A fitted model's guesses for possibly hypothetical materials (not first-principles results):

At the ML-r2SCAN+rVV10 level, CdK2Te2 in Ibam (remark: without LO-TO splitting) shows a highest zone-center phonon of 163 cm-1.

According to ML-r²SCAN, Lu3(PoO3)4F in R3 (remark: without LO-TO splitting) has a highest zone-center phonon of 696 cm-1.